About these data: all values are estimated by a machine-learned model of the named method and are neither calculated nor measured. Some random noise has been added.

[estimated r2SCAN] The solute segregation energy (energy with the dopant at its preferred interface site less that with it in the semiconductor) for vanadium at an interstitial site at the interface of SiGe(110) with an overlayer of Mo3Ge (remark: an idealized interface) is -2.47 eV.
Going by estimated HSE06, the binding energy (neutral pair relative to its separate neutral parts, positive if bound) for one O atom in place of a host Ge atom immediately neighbouring Ni at an interstitial site in SiGe, ordered as zinc blende (the real alloy is random) should be 1.4 eV.
The entry for Cu(111) on HfSiO4(101) (zircon structure) with 13.7 atoms of H per square nanometre where the two meet (remark: not checked against measurements) records the estimated r2SCAN relaxed separation work (lower of the values for leaving the impurity on the film or on the substrate) as 0.1 J/m2.
Here the defect binding energy (pair and separate parts all uncharged, positive means bound) for an interstitial Zn atom with interstitial Mn as its nearest neighbour in CdTe is given by estimated HSE06 as 1.8 eV.
For the pairwise binding energy of the Si-on-O substitution directly beside interstitial Cu in CeO2 (remark: all defects neutral), estimated HSE06 yields 2.0 eV.
For the Al_Si substitutional defect sitting between the AuCu3 (relaxed from COD 9013496) film and the Si(001) surface (remark: an idealized interface), we find the estimated r2SCAN segregation energy (minimum dopant energy over interface sites minus its energy within the semiconductor) to be -1.30 eV.
The entry for an interstitial vanadium atom immediately neighbouring the Pt interstitial in ZnO records the estimated HSE06 binding energy (cost of moving the two defects far apart, all species neutral) as 2.2 eV.
The estimated r2SCAN solute segregation energy (energy with the dopant at its preferred interface site less that with it in the semiconductor) for interstitial Au in the interfacial region of HfN/Si(111) (remark: an idealized interface) is -2.32 eV.
For the pair binding strength (energy by which the neutral pair lies below its separate neutral constituents) of a defect pair in HfO2 (Pca21) with H at an interstitial site next to Sr occupying one Hf site, estimated HSE06 yields 5.3 eV.
What does estimated r2SCAN+rVV10 give for the relaxed work of adhesion of Ag(001) on fluorite-type CaF2(111) with 9.0 C atoms per square nanometre where the two meet (remark: this method failed a lab check: a work of adhesion's change between two substrates)? 0.4 J/m².
Property: segregation energy (final minus initial energy as the dopant leaves the semiconductor interior for the best interface site); system: an interstitial Nb atom sitting between the amorphous Y0.9Hf0.1O1.55 film and the SiGe3(001) surface (remark: an idealized interface; a learned potential made the glass); estimated r2SCAN value: -3.90 eV.
The estimated r2SCAN functional places the interface segregation energy for an extra Mn atom between lattice sites at the interface of PdCu3 (relaxed from COD 5910109) on Si(111) (remark: an idealized interface) at -1.5 eV.
Note on the Pt3Sn(111)/litharge-type PbO(001) interface after the addition of S impurities at 1.1e15 cm⁻² (remark: not checked against measurements): relaxed film-substrate work of separation with estimated r2SCAN is 0.2 J/m².
Estimated r2SCAN puts the dopant segregation energy (positive if the dopant prefers the semiconductor interior to every interface site) for the La5Si3 (relaxed from COD 1531377)/Ge(111) interface with Na at an interstitial site (remark: an idealized interface) at about -1.0 eV.
What does estimated HSE06 give for the pair binding strength (energy by which the neutral pair lies below its separate neutral constituents) of the 1NN complex of In on the Ge sublattice with the Au-on-Ge substitution in SiGe (F-43m)? 0.7 eV.
The estimated HSE06 number for the defect-pair binding energy of a defect pair in SiGe with Au occupying one Ge site next to a single S atom replacing Si (remark: all defects neutral) is 1.8 eV.
